Machine-learning estimates for possibly hypothetical materials.

With ML-r2SCAN, we obtain for InSn2Y2 [P4/mbm] a reflectivity (650 nm) of 55.4 %.
Calculations on Ca3Ga5In4Ni3Si2 [Pmn21] with ML-r2SCAN yield a reflectivity (650 nm) of 61.2 %.
With ML-r2SCAN, we obtain for PdPt2 [I4/mmm] a reflectivity (650 nm) of 78.9 %.
With ML-r2SCAN, we obtain for As4Ge8Pr15 [Ama2] a reflectivity (650 nm) of 44.8 %.